# Neural-network predictions (not first-principles results)

Crystal, Space group, System, Method, Remark, (+/0) charge transition level above the VBM [eV]
Cs3InAs2, "P-1, no. 2", arsenic monovacancy, ML-r2SCAN+rVV10 with HSE06 band edges, further charges may be stable, 0.9
Bi2Al4O9, Pbam, Al vacancy, ML-HSE06, further charges may be stable, 1.0
BaMo3O10 (barium trimolybdate), "P2_1/c, no. 14", iron at the molybdenum position, ML-HSE06, further charges may be stable, 1.0
Hg2CdZnS4, I-42m, Al on Zn's site, ML-r2SCAN with HSE06 band edges, further charges may be stable, 1.4
double perovskite strontium yttrium tantalate, -, boron at the oxygen position, ML-r2SCAN with HSE06 band edges, further charges may be stable, 3.7
Rb2WO4, C2/m, F on O's site, ML-r2SCAN with HSE06 band edges, further charges may be stable, 4.0
Os2Si3 (osmium sesquisilicide), "Pbcn, no. 60", phosphorus at the silicon position, ML-r2SCAN with HSE06 band edges, further charges may be stable, 1.4
MgSc2F8, "C2/m, no. 12", fluorine monovacancy, ML-HSE06, further charges may be stable, 7.3